Q: What does ML-r²SCAN give for amorphous Si67Mg33 oxide (remark: a learned potential made the glass)?
A: The ΔE_form is -2.91 eV atom⁻¹.

Q: What does ML-r2SCAN+D3 give for amorphous Al₉Ge₁₀As₂₉S₅₂ (at.%) (remark: a learned potential made the glass)?
A: The ΔE_form is -0.31 eV atom⁻¹.

Task: estimate the ML-r2SCAN+rVV10 result for BL PuSe₃ (remark: this method failed a lab check).
Answer: work of adhesion 0.347 J m⁻²

Q: What does ML-r2SCAN+rVV10 give for the MgHgSeS (310) surface (space group Cmc2₁)?
A: The surface energy σ is 0.47 J m⁻².